Q: What does ML-r2SCAN+rVV10 give for ordered CdBi2Te0.5Se0.5S5 [P-1]?
A: The estimated E_gap is 1.03 eV.

Task: estimate the ML model of the study of a defect (r2SCAN+rVV10, against HSE06's band edges) result for an Al_{i} center in ordered Sn0.125Ge0.875Te [R3m] (remark: further charges may be stable).
Answer: defect formation energy E_f (EF at midgap, most favorable chemical potentials) 2.65 eV